Neural-network predictions for materials that may not exist.

* (HfO2)0.511(BaO)0.402(P2O5)0.087 glass: ML-DFT-r2SCAN (remark: a learned potential made the glass) static dielectric constant 13.2
* amorphous Ti67K22B11 oxide: ML-DFT-r2SCAN (remark: a learned potential made the glass) static dielectric constant 18.7